Surrogate-model predictions

crystal  theory  remark  work of separation [J/m²]
orthorhombic SrCO3(001)/rhombohedral ZnTiO3(0001)  ML-estimated r2SCAN+rVV10  -  0.9
cubic Ag(100)/tetragonal AgAlTe2(101)  ML-estimated r2SCAN+rVV10  this method failed a lab check: work of separation  1.1
P63/mmc Ti3SiC2(0001) on Im-3m Nb(111)  ML-estimated r2SCAN+rVV10  -  5.1
hexagonal MnSb(10-10)/cubic ScAl3(111)  ML-estimated r2SCAN+rVV10  -  1.6
cubic CdS(111)B/trigonal Nd2O2Se(0001)  ML-estimated r2SCAN+rVV10  -  0.8
tetragonal RuO2(100)/rhombohedral Ga2O3(10-11)  ML-estimated r2SCAN+rVV10  this method failed a lab check: work of separation  1.8
I4/mmm TiH2(112) on P63/mmc Ru(10-10)  ML-estimated r2SCAN+rVV10  -  3.7
P63mc CdS(0001)A on P63mc MgTe(11-20)  ML-estimated r2SCAN+rVV10  -  0.4
Fd-3m MgCu2(111) on P6/mmm NdGa2(0001)  ML-estimated r2SCAN+rVV10  -  2.6
hexagonal ZrNi3(0001)/hexagonal ThIr5(0001)  ML-estimated r2SCAN+rVV10  -  5.4
cubic Cu(110)/monoclinic BaBiO3(010)  ML-estimated r2SCAN+rVV10  this method failed a lab check: work of separation  2
P6222 NbGe2(10-10) on P2/c ZnWO4(010)  ML-estimated r2SCAN+rVV10  this method failed a lab check: work of separation  1.4